Machine-learning estimates, not calculations

## HfZrO4 (space group Pc), Ti on Hf's site next to Zn on Zr's site, an ordered alloy
ML-HSE06 results
binding energy (Ti_Hf²⁻ + Zn_Zr²⁻ → (Ti_Hf-Zn_Zr)⁴⁻, positive = bound): -0.42 eV

## ferroelectric orthorhombic HfO₂, Na–N complex (Na_Hf–N_O)
ML-HSE06 results
remark: shallow levels aren't counted
trap level Et − Ev (2+/4+): 1.25 eV

## CdTe, Taᵢ migration, q=+3
surrogate r2SCAN results
migration barrier: 1.34 eV

## zincblende BAs (space group F-43m), B-vacancy-assisted migration of B-site Be, q=+2
ML-estimated r2SCAN results
migration barrier: 2.79 eV

## rutile GeO₂ (space group P4₂/mnm), O-vacancy-assisted migration of O-site N, q=-1
ML-HSE06 results
migration barrier: 3.88 eV

## alpha-quartz SiO₂, vacancy–Sn complex (V_Si–Sn_Si)
ML-HSE06 results
remark: shallow levels aren't counted
trap level Et − Ev (0/+): 1.02 eV

## molybdenite (MoS₂) (space group P6₃/mmc), O–Be complex (O_S–Be_Mo)
estimated HSE06 results
binding energy (Be_Mo²⁻ + O_S⁰ → (Be_Mo-O_S)²⁻, positive = bound): 0.25 eV

## α-Al₂O₃, Nb–Fe complex (Nb_Al–Fe_Al)
ML-HSE06 results
binding energy (Fe_Al⁻ + Nb_Al⁺ → (Fe_Al-Nb_Al)⁰, positive = bound): 1.06 eV

## monoclinic ZrO₂, Ti–Ta complex (Ti_Zr–Ta_Zr)
ML-HSE06 results
binding energy (Ta_Zr⁺ + Ti_Zr⁰ → (Ta_Zr-Ti_Zr)⁺, positive = bound): 0.08 eV

## β-Ga₂O₃, Si–Fe complex (Si_Ga–Fe_Ga)
surrogate HSE06 results
binding energy (Fe_Ga⁰ + Si_Ga⁺ → (Fe_Ga-Si_Ga)⁺, positive = bound): 0.02 eV

## 4H-SiC, Te–As complex (Te_C–As_Si)
estimated HSE06 results
binding energy (As_Si⁺ + Te_C⁰ + e⁻ → (As_Si-Te_C)⁰, positive = bound): 0.55 eV

## zinc-blende InP (space group F-43m), Ge on In's site next to interstitial H
ML-estimated HSE06 results
binding energy (EF at midgap, positive = bound): -0.19 eV

## Si, Pd–Al complex (Pd_Si–Al_Si)
ML-HSE06 results
remark: shallow levels aren't counted
trap depth Ec − Et (-/0): 0.45 eV

## GaN, Cr–vacancy complex (Crᵢ–V_N)
ML-predicted HSE06 results
remark: shallow levels aren't counted
trap level Et − Ev (+/2+): 1.64 eV

## Ge, Ge-vacancy-assisted migration of Ge-site Sn, q=0
ML-predicted r2SCAN results
migration barrier: 1.12 eV

## BN (space group F-43m), Ta–S complex (Ta_B–S_N)
ML-estimated HSE06 results
binding energy (S_N⁺ + Ta_B⁻ + e⁻ → (S_N-Ta_B)⁻, positive = bound): 1.73 eV

## AlN, Sbᵢ migration, q=+3
estimated r2SCAN results
migration barrier: 1.99 eV

## GaP, Nᵢ migration, q=-1
ML-estimated r2SCAN results
migration barrier: 1.47 eV

## cubic In₂O₃, P–F complex (P_In–F_O)
estimated HSE06 results
remark: shallow levels aren't counted
trap level Et − Ev (+/3+): 2.2 eV

## wurtzite BeO, Na–N complex (Na_Be–N_O)
ML-estimated HSE06 results
remark: shallow levels aren't counted
trap level Et − Ev (-/0): 2.99 eV

## cubic Sc₂O₃, F–Sb complex (Fᵢ–Sb_Sc)
estimated HSE06 results
binding energy (Sb_Sc⁰ + Fᵢ⁻ → (Sb_Sc-Fᵢ)⁻, positive = bound): 0.29 eV

## zinc-blende ZnS (space group F-43m), vacancy of Zn next to interstitial F
ML-HSE06 results
binding energy (EF at the CBM, positive = bound): -0.87 eV

## MgO, Cl–vacancy complex (Clᵢ–V_Mg)
ML-estimated HSE06 results
remark: shallow levels aren't counted
trap level Et − Ev (2-/-): 4.55 eV

## GaAs, Ti–O complex (Ti_Ga–O_As)
surrogate HSE06 results
remark: shallow levels aren't counted
trap level Et − Ev (-/0): 1.1 eV